Learned estimates of DFT results for possibly hypothetical materials (not simulated directly)

According to ML-r2SCANh, LiNbO3 (space group R-3) (remark: without LO-TO splitting) has a top zone-centre optical mode of 786 1/cm.

According to ML-r2SCAN+rVV10, BL PtAg2Cl6 (remark: this method failed a lab check) has an energy per unit area required to separate the layers of 0.24 J/m².

At the ML-r2SCAN level, Y3Ge5/AlGaN2(000-1) shows an interfacial energy σ of 0.8 J/m².

At the ML-r2SCAN with hybrid band edges level, a film of Hf0.7Al0.3O1.85 on germanium (remark: a learned potential made the glass; this method failed a lab check) shows an electron barrier height of 2.8 eV.